# Properties predicted by machine learning for real and hypothetical materials

According to ML-DFT-r2SCAN, Bi1 Ge2 In3 Ir3 (#162) has a predicted VBM–CBM gap of 0.00 eV.

At the ML-r2SCAN+rVV10 level, Cu5 O4 Y1 (#13) shows a predicted VBM–CBM gap of 0.79 eV.

At the ML-r2SCAN+rVV10 level, Cr1 Hg8 Mg3 Te12 (#1) shows a predicted VBM–CBM gap of 0.00 eV.

At the ML-r2SCAN+rVV10 level, Ni6 Pd4 Y10 Zn5 (#35) shows a predicted VBM–CBM gap of 0.00 eV.

At the ML-r2SCAN+rVV10 level, Co3 S5 Sb6 Te16 (#164) shows a predicted VBM–CBM gap of 0.00 eV.

According to ML-r2SCAN+rVV10, BeSi2Sb2 (F222) has a predicted VBM–CBM gap of 0.39 eV.

According to ML-r2SCAN+rVV10, Hg1 Mn6 Ru1 (#200) has a predicted VBM–CBM gap of 0.00 eV.

According to ML-DFT-r2SCAN, Ag1 Nb1 Sc1 Zn1 (#216) has a predicted VBM–CBM gap of 0.00 eV.